Surrogate-model predictions

{"formula": "trigonal Te(10-10) with a monoclinic Zn2V2O7(110) overlayer", "xc": "estimated r2SCAN+rVV10", "work of separation [J/m²]": 0.31}
{"formula": "cubic ScAl3(110) with an orthorhombic Ru5Si3(110) overlayer", "xc": "estimated r2SCAN+rVV10", "work of separation [J/m²]": 4.41}